Machine-learning estimates (not calculations):

[ML-r2SCAN meta-GGA] 48ZnO–27WO3–25SiO2 glass (mol%) (remark: a learned potential made the glass): static dielectric constant = 9.1
[ML-r2SCAN meta-GGA] BaNi3Sb2 (barium nickel antimonide) (C2/m), (10-1) facet: surface energy = 0.65 J/m2